Estimates for ideal, clean interfaces

* Rh(001)/M′-fergusonite-type YTaO4(010) interface: ML-r²SCAN+rVV10 (remark: this method failed a lab check: a work of adhesion's change between two substrates) work of separation 1.15 J/m²
* rutile IrO2(101)/C15 HfMo2(110) stack: ML-r²SCAN+rVV10 work of separation 5.1 J/m²
* orthorhombic IrGe(011)/cubic CdSe(110) stack: ML-r²SCAN+rVV10 (remark: this method failed a lab check: work of separation) work of separation 1.06 J/m²
* cubic NbC(100)/cubic InSb(100) stack: ML-r²SCAN+rVV10 (remark: this method failed a lab check: work of separation) work of separation 1 J/m²
* cubic LaSb(100)/cubic In2O3(100) stack: ML-r²SCAN+rVV10 (remark: this method failed a lab check: work of separation) work of separation 2.08 J/m²
* cubic Fe(111)/hexagonal CaAgAs(0001) stack: ML-r²SCAN+rVV10 (remark: this method failed a lab check: work of separation) work of separation 1.49 J/m²
* C2/m Zn2V2O7(110) on I4/mcm SrS2(112): ML-r²SCAN+rVV10 work of separation 0.86 J/m²
* monoclinic Nb6C5(110)/cubic ZnSe(111)B stack: ML-r²SCAN+rVV10 (remark: this method failed a lab check: work of separation) work of separation 2.02 J/m²
* P-6m2 TaN(10-11) on R-3m Ba3Nb2O8(0001): ML-r²SCAN+rVV10 (remark: this method failed a lab check: work of separation) work of separation 1.25 J/m²
* cubic HfPdSn(110)/hexagonal BeO(10-10) stack: ML-r²SCAN+rVV10 work of separation 1.25 J/m²
* hexagonal Ta2GaC(0001)/cubic ScF3(110) stack: ML-r²SCAN+rVV10 (remark: this method failed a lab check: work of separation) work of separation 1 J/m²
* Pm-3m FeRh(100) on Pm-3m YPt3(100): ML-r²SCAN+rVV10 work of separation 6.29 J/m²